# Output of a DFT surrogate for known or invented materials (not first-principles results)

ML-r2SCAN+rVV10 run on film of β-TeO3(12-32) on rhombohedral NaYS2(10-14) (remark: this method failed a lab check) finished: work of separation per unit area = 1.8 J/m2
ML-DFT (r2SCAN) run on tetragonal Sc2CoNiC in #114 finished: ρ(300 K) = 25 micro-ohm cm
ML-DFT (r2SCAN) run on monoclinic CsVP2S7 in #5 (remark: without LO-TO splitting) finished: top zone-centre optical mode = 596 1/cm
ML-DFT (r2SCAN) run on tetragonal Be2GeTiN4 in #115, temperature: 300 finished: directionally averaged lattice thermal conductivity κl at 300 K for a monoisotopic composition (Peierls–Boltzmann equation, r2SCAN) = 81 W/mK
ML-DFT (r2SCAN) run on monoclinic Ga4Ge3SiO8N4 in #3 (remark: without LO-TO splitting) finished: top zone-centre optical mode = 966 1/cm
an ML model of a dielectric-dependent hybrid+SOC run on LaGa0.25Sc0.75O3–CaSnO3 heterointerface, coherently strained to (001)-oriented Sr0.5Pb0.5TiO3 (remark: this method failed a lab check) finished: Ec(CaSnO3) - Ec(LaGa0.25Sc0.75O3) = -2.2 eV
ML-r2SCAN with HSE06's shift run on amorphous Hf35Si29Y25Zr11 oxynitride with 49% N (remark: a learned potential made the glass; this method failed a lab check) finished: predicted band gap energy by the Tauc method = 3.6 eV
ML-DFT (r2SCAN) run on Ti2SnO6 in P2/c finished: static dielectric constant κ = 37
ML-DFT (r2SCAN) run on monoclinic CsSrVO4 (001) in #11, from the bulk band edges finished: valence band maximum below the vacuum level = 4.9 eV
ML-DFT (r2SCAN) run on trigonal AcHo(PO4)2 in #164 finished: CBM effective mass = 0.7 m0
ML-r2SCAN+rVV10 run on amorphous Ge11Nb6Te74S9 (remark: a learned potential made the glass) finished: material density = 5.3 g/cm³
an ML model of the study of a defect (r2SCAN, against HSE06's band edges) run on triclinic Ca5Ge3O11 in #2, point defect Sb(Ge) (remark: further charges may be stable) finished: E_form (mid-gap Fermi level, growth conditions favoring the defect) = 1.2 eV
an ML model of a dielectric-dependent hybrid+SOC run on β-Al1.25In0.25Ga0.5O3/β-AlIn0.25Ga0.75O3 on β-Ga2O3(001) (remark: this method failed a lab check) finished: Ec(β-AlIn0.25Ga0.75O3) - Ec(β-Al1.25In0.25Ga0.5O3) = -0.1 eV
ML-r2SCAN+rVV10 with HSE06 band edges run on δ-TaNi3(001)/monoclinic NdCuS2(001) interface (remark: this method failed a lab check; 4f levels left out) finished: electron injection barrier = 0.9 eV
ML-r2SCAN+rVV10 run on tetragonal TlVAs2 (101) in #122 finished: valence band maximum below the vacuum level = 4.5 eV
ML-r2SCAN+rVV10 with HSE06 band edges run on monolayer WS2 on NbSe2 (remark: this method failed a lab check) finished: electron injection barrier = 1.7 eV
ML-DFT (r2SCAN) run on TaV8Zn3Si2C4 in P-6m2 finished: formation enthalpy = -0.5 eV atom⁻¹
ML-DFT (r2SCAN) run on RaSr2F6 in I4/mmm (remark: without LO-TO splitting) finished: top zone-centre optical mode = 339 1/cm
ML-r2SCAN+rVV10 run on monoclinic Tc2O3Br4 (001) in #12 finished: γ_surf = 0.1 J/m2
ML-DFT (r2SCAN) run on hexagonal Ti5VN6 in #187 finished: ρ(300 K) = 45 micro-ohm cm
ML-DFT (r2SCAN) run on MgAsPS3O3 in Pbcn, Mg and P on each other's sites, charge: 0 finished: defect formation energy E_form of a closely spaced antisite pair = 3.0 eV
ML-r2SCAN+U run on hexagonal Ga2P3O9F3 (12-30) in #176, from the bulk band edges finished: valence band maximum below the vacuum level = 9.2 eV
ML-r2SCAN+rVV10 run on Sr4CuAsS3 in P63/mmc finished: effective mass (holes) = 0.5 m0
ML-r2SCAN+U run on cubic NaCu2Re3O12 in #215 finished: bulk modulus B0 = 46 GPa
ML-r2SCAN+rVV10 run on Si0.281B0.573N0.146:H glass (11 at.% H, 1.703 g/cm3) (remark: a learned potential made the glass) finished: formation energy relative to the pure elements = 0.0 eV atom⁻¹
ML-r2SCAN+rVV10 run on amorphous Y45Hf29Fe26 oxide (remark: a learned potential made the glass) finished: elastic modulus = 118 GPa
ML-r2SCAN+rVV10 with HSE06 band edges run on Im-3m Nb(100) on F-43m GaAs(110) (remark: this method failed a lab check) finished: electron injection barrier = 0.8 eV
ML-hybrid DFT (HSE06) run on orthorhombic Au2C in #33 finished: predicted bandgap energy = 0.0 eV
ML-hybrid DFT (HSE06) run on Zn6Cd4Te5Se5 in Pm, Te vacancy (remark: further charges may be stable) finished: E(+/0) - E_VBM = 0.6 eV
ML-DD-RSH-CAM run on AgSc3O2(PO4)2 in P1, interstitial Ag (remark: further charges may be stable) finished: E(+/0) - E_VBM = 4.5 eV
ML-DFT (r2SCAN) run on rhombohedral Na2Sn2O3 in #166 finished: effective mass (holes) = 0.4 m0
ML-DFT (r2SCAN) run on monoclinic Li4Hf2WSO12 in #12 finished: effective mass (holes) = 3.2 m0